Surrogate-model predictions

Crystal & Case & Theory & Migration barrier [eV] \\
\hline
3C-SiC & +1 state of Ru_C–V_C pair & surrogate r2SCAN & 5.58 \\